Surrogate-model predictions

According to ML-estimated r2SCAN+rVV10, cubic MgPd(100) with a cubic YZn(111) overlayer has a separation work of 3.43 J m-2.
According to ML-estimated r2SCAN+rVV10, P63/mmc Er(10-10) on I41/amd YSi2(001) has a separation work of 2.92 J m-2.
According to ML-estimated r2SCAN+rVV10, cubic MgTe2(100) with a cubic InTe(100) overlayer (remark: this method failed a lab check: work of separation) has a separation work of 0.36 J m-2.
According to ML-estimated r2SCAN+rVV10, trigonal SiO2(01-11) with a cubic LiTl(110) overlayer (remark: this method failed a lab check: work of separation) has a separation work of 1.64 J m-2.
At the ML-estimated r2SCAN+rVV10 level, P63/mmc Zn(10-10) on R-3c Al2O3(01-12) (remark: this method failed a lab check: work of separation) shows a separation work of 0.74 J m-2.
At the ML-estimated r2SCAN+rVV10 level, hexagonal Zr2InN(0001) with a hexagonal Zr(0001) overlayer shows a separation work of 3.88 J m-2.
According to ML-estimated r2SCAN+rVV10, orthorhombic IrSi(101) with a hexagonal Ru(10-10) overlayer has a separation work of 4.61 J m-2.
According to ML-estimated r2SCAN+rVV10, TiO2(100) [P42/mnm] with a hexagonal NiAs(10-10) overlayer (remark: this method failed a lab check: work of separation) has a separation work of 0.32 J m-2.
According to ML-estimated r2SCAN+rVV10, cubic BP(110) with a tetragonal WSi2(110) overlayer (remark: this method failed a lab check: work of separation) has a separation work of 2.37 J m-2.
According to ML-estimated r2SCAN+rVV10, LaPO4(010) (monazite type) with a La(111) overlayer (remark: this method failed a lab check: a work of adhesion's change between two substrates) has an ideal work of separation (W_sep) of 0.96 J m-2.
According to ML-estimated r2SCAN+rVV10, hexagonal Ti(10-11) with a tetragonal Mo2N(100) overlayer has a separation work of 4.59 J m-2.
According to ML-estimated r2SCAN+rVV10, trigonal Sc2C(01-11) with a hexagonal Hf5Si3(10-10) overlayer has a separation work of 3.06 J m-2.
At the ML-estimated r2SCAN+rVV10 level, Pt3Sn(111) on Na2O(111) (antifluorite structure) (remark: this method failed a lab check: a work of adhesion's change between two substrates) shows an ideal work of separation (W_sep) of 0.79 J m-2.
At the ML-estimated r2SCAN+rVV10 level, hexagonal ZrB2(11-20) with a tetragonal ZrS(001) overlayer shows a separation work of 2.4 J m-2.
At the ML-estimated r2SCAN+rVV10 level, Pb(001) on TaN(10−11) (ε-TaN structure) (remark: this method has passed no lab check, and failed one on pairs that react) shows an ideal work of separation (W_sep) of 1.39 J m-2.
At the ML-estimated r2SCAN+rVV10 level, I-42d CaGeN2(110) on Immm RbO(011) shows a separation work of 0.47 J m-2.
According to ML-estimated r2SCAN+rVV10, rhombohedral Th3N4(0001) with a tetragonal Pb2ZrTiO6(110) [perovskite (100)] overlayer has a separation work of 1.69 J m-2.
According to ML-estimated r2SCAN+rVV10, B-terminated MgB2(0001) (aluminium diboride type) with an Au(001) overlayer (remark: this method has passed no lab check, and failed one on pairs that react) has an ideal work of separation (W_sep) of 2.88 J m-2.
At the ML-estimated r2SCAN+rVV10 level, cubic Au(111) with a tetragonal WSi2(110) overlayer shows a separation work of 2.54 J m-2.
According to ML-estimated r2SCAN+rVV10, trigonal CaMg2N2(0001) with an orthorhombic MoGe2(001) overlayer (remark: this method failed a lab check: work of separation) has a separation work of 2.17 J m-2.
At the ML-estimated r2SCAN+rVV10 level, Sr(111) on HfO2(−111) (baddeleyite structure) (remark: this method failed a lab check: a work of adhesion's change between two substrates) shows an ideal work of separation (W_sep) of 1.04 J m-2.
According to ML-estimated r2SCAN+rVV10, B-terminated ZrB2(0001) (aluminium diboride type) with a Rh(001) overlayer (remark: this method has passed no lab check, and failed one on pairs that react) has an ideal work of separation (W_sep) of 5.83 J m-2.
According to ML-estimated r2SCAN+rVV10, tetragonal BiOF(001) with a tetragonal NbAs(001) overlayer (remark: this method failed a lab check: work of separation) has a separation work of 1.61 J m-2.
According to ML-estimated r2SCAN+rVV10, Pm-3m RuAl(111) on P63/mmc Ti3AlC2(0001) has a separation work of 5.02 J m-2.